According to ML-r²SCAN with HSE06 band edges, a vacancy on the Ca sublattice in rhombohedral calcium metavanadate (CaV₂O₆) (R3̄, no. 148) (remark: further charges may be stable) has an acceptor ionization energy (0/-) of 1.29 eV.
According to ML-r²SCAN with HSE06 band edges, Nb on the Si site in monoclinic BaSiP₂O₈ (C2/m, no. 12) (remark: further charges may be stable) has an acceptor ionization energy (0/-) of 5.24 eV.